Calculated results with some random noise added

compound	space group	case	method	result
α-aluminum oxide	R3̄c, #167	complex formed by a zinc-on-aluminum substitution and a nitrogen-on-oxygen substitution	approximate HSE06	trap level E_t − E_v (2−/1−) 3.98 eV
m-hafnia	-	complex formed by a zirconium-on-hafnium substitution and a tungsten-on-hafnium substitution	approximate HSE06	trap level E_t − E_v (1−/0) 5.63 eV